Surrogate-model predictions

According to ML-r2SCAN+rVV10, body-centered cubic Ta(110) grown on tetragonal FePt(100) has a work of separation W$_{sep}$ of 5.67 J/m². According to ML-r2SCAN+rVV10, δ-TaNi$_3$(001) grown on tetragonal CoPt(001) has a work of separation W$_{sep}$ of 4.32 J/m². At the ML-r2SCAN+rVV10 level, cubic TbHg(100) grown on orthorhombic ZnGeN$_2$(100) (remark: this method failed a lab check: work of separation) shows a work of separation W$_{sep}$ of 2.94 J/m². According to ML-r2SCAN+rVV10, L12 ScRh$_3$(100) grown on cubic Cu$_3$VS$_4$(100) (remark: this method failed a lab check: work of separation) has a work of separation W$_{sep}$ of 2.13 J/m².